None of the values below was calculated or measured; each is a machine-learned estimate of what the named method would yield. Some random noise has been added.

What does estimated HSE give for the binding energy E_b (neutral pair from neutral constituents, isolated defects minus complex) of a C–C defect pair (C_P–C_P) in zinc blende gallium phosphide? 0.3 eV.
The relaxed work of separation (impurity left on the energetically preferred surface) for NiAl(110) in contact with CoSi₂(111) (fluorite type) across an interface containing an amount of Cl equivalent to 0.44 ML (remark: not checked against measurements), according to estimated r²SCAN, is 0.0 J m-2.
With exchange and correlation described by estimated HSE, the pairing energy for neutral defects (isolated defects minus complex) for substitutional C on the W site complexed with substitutional O on the S site in tungstenite (tungsten disulfide) (P63/mmc, hexagonal) is 0.10 eV.
The entry for Re$_\text{Ga}$–Al$_\text{Ga}$ in GaSb (gallium(III) antimonide) records the estimated HSE E$_{bind}$ for neutral pair from neutral constituents (energy released on pairing) as about 0.36 eV.
For Be on the Si sublattice at the Si(110) face beneath a layer of V₃Sn (relaxed from COD 1540204) (remark: an idealized interface), the estimated r²SCAN minimum segregation energy (interface minus semiconductor interior, at the most favourable site) is -2.0 eV.
For the binding energy E_b (positive = bound) for neutral defects of the v_O–Sc_Si complex in hafnium(IV) silicate (I41/amd, tetragonal), estimated HSE yields about 4.64 eV.
In this work, the work of separation (relaxed, with the impurity staying on whichever surface gives the lower energy) for W(110) on TiC(001) (rock salt type) with C at an areal density of 7.1 nm^-2 where the two meet (remark: this method has passed no lab check, and failed one on pairs that react) at the estimated r²SCAN+rVV10 level is 3.5 J m-2.
